Estimates, from a fitted model

# ML-estimated mean atomic volume [Å³]; ML-estimated enthalpy of formation from the elements [eV/atom]
K₃In₄P₂O₈F₉ = 14.6 -2.63
TaTi9H6O3 = 10.2 -1.17
Mg3In2Se6 = 27 -1.05
CaLa₂ZnO₅ = 14.1 -3.22
Rb₃.₂Cs₀.₈SnO₄ = 23 -1.74
rhombohedral Rb₄Hf₂Ge₃O₁₂ (R3̄c, rhombohedral) = 15.8 -2.60
BaP₂H₄O₆ = 12.3 -1.99
triclinic NbP₂H₁₄Te₅O₂F₃ (P1̄, triclinic) = 15.4 -0.70
tetragonal CeAl₂Fe₂ (I4/mmm, tetragonal) = 17.1 -0.33
Mg3Cr3AsS6 = 17.8 -1.13
CuP₂Ni₂O₈ = 10.7 -1.94
K₃NbTe₄ = 39 -0.90
hexagonal YCaSi (P6/mmm, hexagonal) = 26 -0.71
LaIn2Pt = 23 -0.82
NbTeH₆C₂Cl₅ = 17.5 -0.61
tetragonal AgCoSe₂ (I4̄2d, tetragonal) = 19.9 -0.27
triclinic V₂H₁₆Ru₂C₅O₁₀F₂ (P1̄, triclinic) = 9.2 -1.01
Rb₆S₂₅P₄ = 27 -0.66
SmAgO2 = 17.6 -2.42
SnTiRhIr = 15.4 -0.72
HoCuAs₀.₃P₀.₇O = 14.8 -1.97
VH4C6S2NCl4 = 15.9 -0.28
Cs₃Zn₂Cr₂Fe₆F₂₇ = 14.4 -2.76
Ca₅As₈ = 25 -0.93